These calculated values have been blurred a little, so none is exact

Compound, Space group, System, Theory, Remark, Result
baddeleyite-type HfO2, -, Ti_Hf–Ca_Hf complex, approximate HSE06 hybrid DFT, the host may rearrange around Ca_Hf–Ti_Hf(0), ε(0/2-) − E_v 1.19 eV
wurtzite GaN, "P6_3mc, #186", Mg_Ga–Ca_Ga complex, approximate HSE06 hybrid DFT, -, binding energy (> 0 is attractive) for Ca_Ga^0 + Mg_Ga^- → (Ca_Ga-Mg_Ga)^- 0.6 eV
2H-AlN, -, O_N–Li_Al complex, approximate HSE06 hybrid DFT, -, binding energy (> 0 is attractive) for Li_Al^2- + O_N^+ → (Li_Al-O_N)^- 2.12 eV
alpha-quartz SiO2, P3221, Zr on Si's site next to Zr on Si's site, approximate HSE06 hybrid DFT, -, ε(+/0) − E_v 0.56 eV